Estimates from a network trained on simulations (not calculations):

We ran ML-r2SCAN with HSE06 band edges on Cl on Se's site in BiIrSe (P213) (remark: further charges may be stable) and found that its transition level above valence band (+1/0) is 1.15 eV.
We ran ML-HSE on indium replacing calcium in CaO (Fm-3m) (remark: further charges may be stable) and found that its transition level above valence band (+1/0) is 4.62 eV.
We ran ML-r2SCAN with HSE06 band edges on lithium replacing calcium in MgCa<sub>2</sub>O<sub>3</sub> (P-3m1) (remark: further charges may be stable) and found that its transition level above valence band (+1/0) is 0.53 eV.
We ran ML-HSE on a mercury-on-silver antisite defect in HgAg<sub>2</sub>GeS<sub>4</sub> (Pmn2<sub>1</sub>) (remark: further charges may be stable) and found that its transition level above valence band (+1/0) is 1.32 eV.
We ran ML-r2SCAN+rVV10 with HSE06 band edges on a selenium-on-phosphorus antisite defect in In<sub>4</sub>HgP<sub>4</sub>Se (R3m) (remark: further charges may be stable) and found that its transition level above valence band (+1/0) is 1.01 eV.
We ran ML-HSE on an interstitial hydrogen atom in SnTiO<sub>3</sub> (P2<sub>1</sub>/m) (remark: further charges may be stable) and found that its transition level above valence band (+1/0) is 2.11 eV.
When fluorine replacing sulfur in Ag<sub>3</sub>RbS<sub>2</sub> (C2/m) is calculated with ML-r2SCAN with HSE06 band edges (remark: further charges may be stable), the transition level above valence band (+1/0) is 1.07 eV.
We ran ML-DD-RSH-CAM on O on As's site in Ba2SrAs4 (Fdd2) (remark: further charges may be stable) and found that its transition level above valence band (+1/0) is 0.53 eV.
When fluorine replacing oxygen in Cd<sub>7</sub>MgO<sub>8</sub> (P3m1) is calculated with ML-HSE (remark: further charges may be stable), the transition level above valence band (+1/0) is 1.41 eV.
When N on O's site in Zr3TiO8 (I-42m) is calculated with ML-HSE (remark: further charges may be stable), the transition level above valence band (+1/0) is 1.97 eV.
We ran ML-HSE on tungsten replacing tantalum in TaSrF<sub>7</sub> (P2<sub>1</sub>/m) (remark: further charges may be stable) and found that its transition level above valence band (+1/0) is 4.52 eV.
We ran ML-r2SCAN with HSE06 band edges on nitrogen replacing oxygen in InGeO<sub>3</sub> (P-31m) (remark: further charges may be stable) and found that its transition level above valence band (+1/0) is 0.28 eV.
We ran ML-DD-RSH-CAM on In on Ca's site in Ca3In2P4 (C2/c) (remark: further charges may be stable) and found that its transition level above valence band (+1/0) is 0.84 eV.
When a potassium-on-cadmium antisite defect in CdHoKO<sub>3</sub> (Cmcm) is calculated with ML-HSE (remark: further charges may be stable; 4f levels left out), the transition level above valence band (+1/0) is 0.32 eV.
When silicon replacing gallium in Ga<sub>2</sub>MgBa<sub>2</sub>P<sub>4</sub> (C2/m) is calculated with ML-r2SCAN with HSE06 band edges (remark: further charges may be stable), the transition level above valence band (+1/0) is 0.89 eV.
We ran ML-HSE on a sulfur-on-zinc antisite defect in Zn<sub>3</sub>CdS<sub>4</sub> (P-4m2) (remark: further charges may be stable) and found that its transition level above valence band (+1/0) is 0.66 eV.
When an interstitial hydrogen atom in V<sub>2</sub>O<sub>5</sub> (Pnma) is calculated with ML-HSE (remark: further charges may be stable), the transition level above valence band (+1/0) is 2.62 eV.
We ran ML-HSE on a sodium vacancy defect in CdNaAs (Pnma) (remark: further charges may be stable) and found that its transition level above valence band (+1/0) is 0.01 eV.
When samarium replacing cadmium in SnCdP<sub>2</sub> (I-42d) is calculated with ML-r2SCAN+rVV10 with HSE06 band edges (remark: further charges may be stable; 4f levels left out), the transition level above valence band (+1/0) is 1.21 eV.
We ran ML-HSE on scandium replacing barium in GaYBa<sub>2</sub>Te<sub>5</sub> (Cmc2<sub>1</sub>) (remark: further charges may be stable) and found that its transition level above valence band (+1/0) is 1.13 eV.
When a tin-on-silicon antisite defect in Sn<sub>2</sub>SiS<sub>4</sub> (Pnma) is calculated with ML-r2SCAN+rVV10 with HSE06 band edges (remark: further charges may be stable), the transition level above valence band (+1/0) is 0.13 eV.
We ran ML-r2SCAN with HSE06 band edges on N on W's site in BaBe2WN4 (P31c) (remark: further charges may be stable) and found that its transition level above valence band (+1/0) is 1.41 eV.
We ran ML-r2SCAN with HSE06 band edges on chlorine replacing oxygen in orthorhombic TiLa<sub>2</sub>O<sub>5</sub> (remark: further charges may be stable) and found that its transition level above valence band (+1/0) is 4.09 eV.
We ran ML-HSE on holmium replacing zinc in Zn<sub>2</sub>TeS (I-42d) (remark: further charges may be stable; 4f levels left out) and found that its transition level above valence band (+1/0) is 2.44 eV.
We ran ML-HSE on bromine replacing oxygen in GaY<sub>3</sub>O<sub>6</sub> (Cmc2<sub>1</sub>) (remark: further charges may be stable) and found that its transition level above valence band (+1/0) is 4.71 eV.
When the sulfur self-interstitial in Hg<sub>6</sub>Ga<sub>3</sub>In<sub>2</sub>Li<sub>5</sub>S<sub>16</sub> (Cc) is calculated with ML-r2SCAN+rVV10 with HSE06 band edges (remark: further charges may be stable), the transition level above valence band (+1/0) is 0.75 eV.
When titanium replacing aluminum in Al<sub>4</sub>C<sub>3</sub> (R-3m) is calculated with ML-HSE (remark: further charges may be stable), the transition level above valence band (+1/0) is 1.99 eV.
We ran ML-HSE on As on Al's site in KZnAlAs2 (P3m1) (remark: further charges may be stable) and found that its transition level above valence band (+1/0) is 0.41 eV.
When vanadium replacing hafnium in Mo<sub>2</sub>HfO<sub>8</sub> (C2/c) is calculated with ML-HSE (remark: further charges may be stable), the transition level above valence band (+1/0) is 1.75 eV.
We ran ML-HSE on sulfur replacing phosphorus in BaGe<sub>2</sub>P<sub>2</sub> (P4<sub>2</sub>mc) (remark: further charges may be stable) and found that its transition level above valence band (+1/0) is 1.21 eV.
We ran ML-HSE on bromine replacing selenium in In<sub>4</sub>CdAs<sub>4</sub>Se (R3m) (remark: further charges may be stable) and found that its transition level above valence band (+1/0) is 0.42 eV.
When a nitrogen-on-fluorine antisite defect in Mg<sub>2</sub>NF (I4<sub>1</sub>/amd) is calculated with ML-DD-RSH-CAM (remark: further charges may be stable), the transition level above valence band (+1/0) is 1.00 eV.